Estimates, from a fitted model

# ML-estimated volume per atom V₀ [Å³]
Al5Er3S12 = 20
Fm-3m Rb2AgBiCl6 = 30
Co2 Ho6 P1 = 23
Ni0.22Cu0.78Sc2O4 = 11.3
KCuPdF5 = 14.7
Br5 Tc1 Te3 = 32
Zn17Se18 = 23
Cu1 Dy1 Fe1 O5 Sr1 = 12.2